formula; symmetry; theory; result
Sr2Ag2La intermetallic; Fdd2; ML-r²SCAN; ρλ along the most favorable axis 28.6 ×10⁻¹⁶ Ω m²
CeGeO4; I41/amd; ML-r²SCAN; mh (∥ ab) 2.57 m0